Surrogate-model predictions

Q: What does surrogate r2SCAN+rVV10 give for the P6/mmm VB2 (10-11)/P4/mmm CoPt (001) interface?
A: The work of separation is 4.78 J/m².

Task: estimate the surrogate r2SCAN+rVV10 result for the Fm-3m SrS (100)/F-43m BeTe (100) interface.
Answer: work of separation 0.72 J/m²

Task: estimate the surrogate r2SCAN+rVV10 result for Fm-3m Ir2P(100) on Fm-3m NdTe(100).
Answer: work of separation 3.08 J/m²

Q: What does surrogate r2SCAN+rVV10 give for the Im-3m K (110)/F-43m BN (100) interface (remark: this method failed a lab check: work of separation)?
A: The work of separation is 1.88 J/m².

Task: estimate the surrogate r2SCAN+rVV10 result for the Cmcm YGe (001)/Fm-3m VH2 (110) interface.
Answer: work of separation 1.9 J/m²

Q: What does surrogate r2SCAN+rVV10 give for rock salt-structured CaO (110) covered by Ir (001) (remark: this method failed a lab check: a work of adhesion's change between two substrates)?
A: The work of separation is 2 J/m².

Task: estimate the surrogate r2SCAN+rVV10 result for Im-3m Li(110) on Im-3m Ra(100).
Answer: work of separation 0.52 J/m²

Task: estimate the surrogate r2SCAN+rVV10 result for the Pmc21 AlInN2 (110) [wurtzite (10-10)]/P42/nmc ZrO2 (101) interface.
Answer: work of separation 1.99 J/m²

Q: What does surrogate r2SCAN+rVV10 give for FeB-structured HfSi (111) covered by Sb (0001) (remark: this method has passed no lab check, and failed one on pairs that react)?
A: The work of separation is 1.08 J/m².

Q: What does surrogate r2SCAN+rVV10 give for the P63/mmc AlTi4N3 (0001)/Pm-3m HoRh (111) interface?
A: The work of separation is 3.95 J/m².

Q: What does surrogate r2SCAN+rVV10 give for I-4 Ti3Ge(110) on R-3m CuCrO2(11-20) (remark: this method failed a lab check: work of separation)?
A: The work of separation is 2.66 J/m².

Q: What does surrogate r2SCAN+rVV10 give for B-type pentoxide-structured Ta2O5 (111) covered by Cu (111) (remark: this method failed a lab check: a work of adhesion's change between two substrates)?
A: The work of separation is 0.93 J/m².